Surrogate-model predictions

Task: estimate the ML-predicted r2SCAN+rVV10 result for C2/c YNbO4(22-1) on a Pmn21 Cu2CdGeS4(010) substrate.
Answer: work of separation W_sep 0.66 J/m²

Q: What does ML-predicted r2SCAN+rVV10 give for P41212 TeO2(110) on a P63/mmc TlInS2(0001) substrate?
A: The work of separation W_sep is 0.65 J/m².

Task: estimate the ML-predicted r2SCAN+rVV10 result for Fm-3m TaC(100) on a P63/mmc TiSe(10-10) substrate.
Answer: work of separation W_sep 0.81 J/m²

Q: What does ML-predicted r2SCAN+rVV10 give for I4/m Zr5Te4(100) on an Im-3m W(110) substrate?
A: The work of separation W_sep is 1.99 J/m².

Task: estimate the ML-predicted r2SCAN+rVV10 result for CoAl(110)/V-terminated V3Si(111) (remark: this method has passed no lab check, and failed one on pairs that react).
Answer: work of separation W_sep 3.98 J/m²

Task: estimate the ML-predicted r2SCAN+rVV10 result for Cmcm CaSO4(100) on P42/nmc HfO2(101).
Answer: work of separation W_sep 1.1 J/m²

Q: What does ML-predicted r2SCAN+rVV10 give for Fm-3m Ca(111) on a P-3m1 CaMg2Bi2(0001) substrate (remark: this method failed a lab check: work of separation)?
A: The work of separation W_sep is 0.94 J/m².

Q: What does ML-predicted r2SCAN+rVV10 give for P4/mmm FePt(100) on C2/m In2Ge2O7(110) (remark: this method failed a lab check: work of separation)?
A: The work of separation W_sep is 1.99 J/m².

Task: estimate the ML-predicted r2SCAN+rVV10 result for Cmcm TiSi2(010) on a P63/mmc Re(0001) substrate.
Answer: work of separation W_sep 5.05 J/m²

Q: What does ML-predicted r2SCAN+rVV10 give for V(110) on LaGaO3(100) (orthorhombic perovskite structure) (remark: this method failed a lab check: a work of adhesion's change between two substrates)?
A: The work of separation W_sep is 3.23 J/m².

Task: estimate the ML-predicted r2SCAN+rVV10 result for Pd(111)/ZnTiO3(0001) (remark: this method failed a lab check: a work of adhesion's change between two substrates).
Answer: work of separation W_sep 1.26 J/m²

Task: estimate the ML-predicted r2SCAN+rVV10 result for P63/mmc Mg(10-11) on P63/mmc Zr(10-11).
Answer: work of separation W_sep 2.45 J/m²

Q: What does ML-predicted r2SCAN+rVV10 give for P-6m2 WC(10-10) on a P213 PtAl(110) substrate?
A: The work of separation W_sep is 3.15 J/m².

Q: What does ML-predicted r2SCAN+rVV10 give for I4/mmm Y2BiO2(001) on a P43212 SiO2(001) substrate (remark: this method failed a lab check: work of separation)?
A: The work of separation W_sep is 3.61 J/m².

Q: What does ML-predicted r2SCAN+rVV10 give for P-3m1 PtSe2(0001) on a Pnma Cd2GeAs4(100) substrate (remark: this method failed a lab check: work of separation)?
A: The work of separation W_sep is 0.49 J/m².

Task: estimate the ML-predicted r2SCAN+rVV10 result for P63/mmc Sm(0001) on a P63mc Ru7B3(0001) substrate.
Answer: work of separation W_sep 4.58 J/m²

Q: What does ML-predicted r2SCAN+rVV10 give for I4/m Zr5Te4(110) on a P4/mmm FePt(001) substrate?
A: The work of separation W_sep is 2.11 J/m².

Task: estimate the ML-predicted r2SCAN+rVV10 result for Pnnm CuSe2(001) on I-42m Ag2BaGeS4(110) (remark: this method failed a lab check: work of separation).
Answer: work of separation W_sep 0.64 J/m²

Q: What does ML-predicted r2SCAN+rVV10 give for Fm-3m Rh2P(100) on P6/mmm ThNi2(10-10)?
A: The work of separation W_sep is 4.96 J/m².

Q: What does ML-predicted r2SCAN+rVV10 give for R-3m Sr2NI(10-14) on Pm-3m CsBr(110)?
A: The work of separation W_sep is 0.34 J/m².

Q: What does ML-predicted r2SCAN+rVV10 give for Fm-3m SnTe(110) on a Pn-3m SiC2N4(100) substrate?
A: The work of separation W_sep is 0.67 J/m².

Q: What does ML-predicted r2SCAN+rVV10 give for Pnma ZrPtGe(101) on P4/nmm BiOBr(001) (remark: this method failed a lab check: work of separation)?
A: The work of separation W_sep is 0.63 J/m².

Task: estimate the ML-predicted r2SCAN+rVV10 result for R-3m LiCoO2(0001) on a P63/mmc BN(0001) substrate.
Answer: work of separation W_sep 0.32 J/m²

Q: What does ML-predicted r2SCAN+rVV10 give for F-43m ScNiSb(110) on a Pnma GeSe(001) substrate?
A: The work of separation W_sep is 1.36 J/m².